Estimated by a model fitted to DFT

ML-estimated HSE06 predicts that Cr_int with charge +3 in HfZrO4 (ordered ferroelectric) has an activation energy for migration of 2.7 eV.
ML-HSE06 predicts that substitutional Mn on the Hf site adjacent to the Si-on-Hf substitution in baddeleyite-type HfO2 (remark: shallow levels aren't counted) has a -3/-4 charge-state transition energy above the VBM of 5.46 eV.
ML-HSE06 gives substitutional Sn on the Ga sublattice paired with a Ni atom at an interstitial site in β-Ga2O3 a binding energy for all-neutral constituents of 0.08 eV.
ML-estimated HSE06 gives iron at a gallium site beside arsenic on the gallium site in wurtzite GaN (P63mc) a binding energy (positive if they attract) (As_Ga(0) + Fe_Ga(-1) → As_Ga–Fe_Ga(-1)) of 0.28 eV.
ML-predicted r2SCAN gives Co in interstitial configuration with charge 0 in α-Al2O3 a migration barrier of 1.77 eV.
surrogate HSE06 predicts that a Sc_C substitution beside Mo on the C site in 4H-SiC (P63mc) (remark: shallow levels aren't counted) has a +1/0 level below the conduction band minimum of 1.09 eV.
ML-estimated HSE06 gives Bi substituting for Si paired with a Co_i interstitial in diamond cubic Si (Fd-3m) a complex binding energy, Bi_Si(+1) + Co_i(0) → Bi_Si–Co_i(+1) of -0.03 eV.
ML-estimated HSE06 predicts that the Zn_Zr-Li_i complex in monoclinic ZrO2 has an energy released by the reaction Zn_Zr(+1) + Li_i(+1) → Zn_Zr–Li_i(+2) of 0.49 eV.